# Machine-learning estimates

According to ML-r2SCAN with HSE06 band edges, AuPb2 on Si(111), with segregated B (remark: this method failed a lab check) has an n-type Schottky barrier of 0.80 eV.
According to ML-r2SCAN with HSE06 band edges, the germanium(001)/Au₃In interface (remark: this method failed a lab check) has an n-type Schottky barrier of 0.68 eV.
According to ML-r2SCAN with HSE06 band edges, the α-Ga₂O₃(0001)/iron interface (remark: this method failed a lab check) has an n-type Schottky barrier of 0.90 eV.
According to ML-r2SCAN with HSE06 band edges, the SiGe(001)/palladium ditelluride interface (remark: this method failed a lab check) has an n-type Schottky barrier of 0.65 eV.
At the ML-r2SCAN with HSE06 band edges level, the AlGaN₂(000-1)/Nb₃Os interface (remark: this method failed a lab check) shows an n-type Schottky barrier of 1.70 eV.
At the ML-r2SCAN with HSE06 band edges level, the Ga₂AsSb(001)/TaIr interface (remark: this method failed a lab check) shows an n-type Schottky barrier of 0.10 eV.
At the ML-r2SCAN with HSE06 band edges level, the SiGe(001)/trimolybdenum silicide interface (remark: this method failed a lab check) shows an n-type Schottky barrier of 0.67 eV.
According to ML-r2SCAN with HSE06 band edges, the c-BN(110)/yttrium diboride interface (remark: this method failed a lab check) has an n-type Schottky barrier of 2.51 eV.
According to ML-r2SCAN with HSE06 band edges, the AlGaAs₂(110)/Y₅Sn₃ interface (remark: this method failed a lab check) has an n-type Schottky barrier of 0.69 eV.
According to ML-r2SCAN with HSE06 band edges, Zr5Ge3 on GaP(001) (remark: this method failed a lab check) has an n-type Schottky barrier of 1.07 eV.
At the ML-r2SCAN with HSE06 band edges level, the AlGaAs₂(001)/ScIn₃ interface (remark: this method failed a lab check) shows an n-type Schottky barrier of 0.58 eV.
According to ML-r2SCAN with HSE06 band edges, the gallium nitride (0001)/rhenium interface (remark: this method failed a lab check) has an n-type Schottky barrier of 1.27 eV.
According to ML-r2SCAN with HSE06 band edges, the cadmium sulfide (000-1)/divanadium carbide interface (remark: this method failed a lab check) has an n-type Schottky barrier of 0.33 eV.
According to ML-r2SCAN with HSE06 band edges, Zr2Ga on InP(001) (remark: this method failed a lab check) has an n-type Schottky barrier of 0.29 eV.
According to ML-r2SCAN with HSE06 band edges, the Ga₂AsP(001)/ZrCr₂ interface (remark: this method failed a lab check) has an n-type Schottky barrier of 0.91 eV.
At the ML-r2SCAN with HSE06 band edges level, AuZn on InGaAs2(001) (remark: this method failed a lab check) shows an n-type Schottky barrier of 0.07 eV.